{"compound": "strontium pentafluoroaluminate", "space_group": "C2/c", "system": "calculated at 300 K", "method": "ML-r²SCAN", "lattice thermal diffusivity (D_lat) [mm²/s]": 1.28}
{"compound": "MnRhCr2O6", "space_group": "P1", "system": "at 300 K", "method": "ML-r2SCAN+U", "lattice thermal diffusivity (D_lat) [mm²/s]": 6.7}